ScGeS (space group P4/nmm) | ML-r2SCAN | room-temperature resistivity: 23 μΩ·cm
Sc-Nb-Ga compound ScNb2Ga4 (space group I4/mmm) | ML-r2SCAN | room-temperature resistivity: 29 μΩ·cm
La12Cu4P8O3 (space group Cmmm) | ML-r2SCAN | room-temperature resistivity: 89 μΩ·cm
HfTaSi6Pt (space group Cmcm) | ML-PBEsol with spin–orbit coupling | room-temperature resistivity: 33 μΩ·cm